Estimated by a model fitted to DFT

At the ML-r²SCAN+rVV10 level, an YB4(110) (P4/mbm)/ScPd3(100) (Pm-3m) stack shows a work of separation (WoS) of 3.55 J/m^2.
According to ML-r²SCAN+rVV10, Pm-3m SrMg(110) on Fm-3m NdS(100) has a work of separation (WoS) of 0.82 J/m^2.
According to ML-r²SCAN+rVV10, a ScSi(010) (Cmcm)/Ru5Si3(110) (Pbam) stack has a work of separation (WoS) of 4.21 J/m^2.
According to ML-r²SCAN+rVV10, an In(110) (I4/mmm)/RbHoS2(0001) (R-3m) stack (remark: this method failed a lab check: work of separation) has a work of separation (WoS) of 0.25 J/m^2.